Rb5NaTeBr6Cl4 in I4/mmm by ML-r2SCAN+rVV10 → conduction-band effective mass 1.2 m₀
(001) tetragonal InBiSbSe surface in P4/mmm by ML-PBEsol → surface energy 0.3 J m-2
cubic Li3NbO4(110)/tetragonal SrHCl(001) heterojunction by ML-r2SCAN+rVV10 with HSE06 band edges → VBM of Li3NbO4 relative to SrHCl -0.7 eV
PtAg2Au in C2/m by ML-r2SCAN → bulk modulus B 149 GPa
Al0.0625Ga0.9375As0.5625Sb0.4375/In0.5625Ga0.4375As0.375P0.625 interface, coherently strained to (001)-oriented In0.375Ga0.625As by ML-HSE06 with spin–orbit coupling (remark: this method failed a lab check) → CBM of In0.5625Ga0.4375As0.375P0.625 relative to Al0.0625Ga0.9375As0.5625Sb0.4375 -0.2 eV
Sr2MgZnF8 in P21 by ML-r2SCAN → estimated bandgap 6.2 eV
(001) tetragonal ScNbSi surface in P4/nmm by an ML model of the study of adsorption in HSE06+D4 (starting from r2SCAN's structures) → ΔE_H* (HSE06+D4) -0.5 eV
monoclinic Na3Y2PuSe6 in C2/m by ML-r2SCAN → conduction-band effective mass 17 m₀
hexagonal Ba2AgAsS in P63/mmc by ML-r2SCAN+rVV10 → estimated bandgap 0.7 eV
SrBi2As2 in R-3m by ML-r2SCAN+rVV10 → estimated bandgap 0.0 eV
cubic La3Ga in Pm-3m by ML-r2SCAN → bulk modulus B 39 GPa
Ti2TeS6 in C2/m, (010) surface by ML-r2SCAN+rVV10 → valence band maximum below the vacuum level 6.0 eV
HfSe2 monolayer contacted by NiTe2 by ML-r2SCAN+rVV10 with HSE06 band edges (remark: this method failed a lab check) → n-type SBH 0.2 eV
GaN–a-Ba0.7Nb0.3O1.45 interface by ML-r2SCAN with hybrid band edges (remark: a learned potential made the glass; this method failed a lab check) → ΔE_c (Ba0.7Nb0.3O1.45 minus GaN) 1.5 eV
cubic PbSe(111) deposited on cubic BaSe(100) by ML-r2SCAN+rVV10 (remark: this method failed a lab check) → W_sep 0.5 J m-2
trigonal Zn2Cu3Tc2O12 in P-3, technetium diffusing interstitially, ion charge: 2, path: the easiest by ML-r2SCAN on a learned potential's paths → E_m 1.5 eV
glassy In0.81Te0.19O1.595 by ML-r2SCAN (remark: a learned potential made the glass) → static relative permittivity 17
P-3m1 Nd2O2S(0001) on F-43m InP(110) by ML-r2SCAN+rVV10 with HSE06 band edges (remark: 4f levels left out) → VBM of Nd2O2S relative to InP -1.2 eV
glassy As9Ge18S73 by ML-r2SCAN+D3 (remark: a learned potential made the glass) → energy of formation -0.2 eV per atom
orthorhombic SrSc2Te4 in Pnma by ML-GW (G₀W₀@HSE06) → estimated bandgap 1.5 eV
2L-GeCr2Te2 by ML-r2SCAN+rVV10 (remark: this method failed a lab check) → work of separation W_sep 0.36 J m-2
orthorhombic ScAlN2(010) [wurtzite (10-10)] deposited on hexagonal Co(10-10) by ML-r2SCAN+rVV10 (remark: this method failed a lab check) → W_sep 2.7 J m-2
cubic ScSb(100)/cubic Dy2O3(110) Schottky contact by ML-r2SCAN+rVV10 with HSE06 band edges (remark: this method failed a lab check; 4f levels left out) → n-type SBH 1.6 eV
Cu(111) on PbF2(111) (fluorite structure) by ML-r2SCAN+rVV10 with HSE06 band edges → n-type SBH 2.3 eV
Si3Ge–a-La2O3 interface by ML-r2SCAN with hybrid band edges (remark: a learned potential made the glass; this method failed a lab check) → ΔE_c (La2O3 minus Si3Ge) 2.0 eV
(13-1) triclinic RbGaSi7Te12 surface in P1 by ML-r2SCAN+rVV10 → surface energy 0.2 J m-2
rhombohedral Sc2SiO4Se in R32 by ML-HSE06 → E_form -3.0 eV per atom
Ni alloyed with Zn (T = 650 K) by ML-r2SCAN → grain boundary segregation free energy -0.2 eV
cubic CoSi(111)/tetragonal ZrO2(100) Schottky contact by ML-r2SCAN+rVV10 with HSE06 band edges (remark: this method failed a lab check) → n-type SBH 1.7 eV
tetragonal Al5Ag in P4/mmm by ML-r2SCAN → shear modulus μ 34 GPa
V6Cr5Ir4Rh7 in P3m1 by ML-r2SCAN → estimated bandgap 0.0 eV
Ba5TeS4 in R-3m by ML-r2SCAN → estimated bandgap 1.7 eV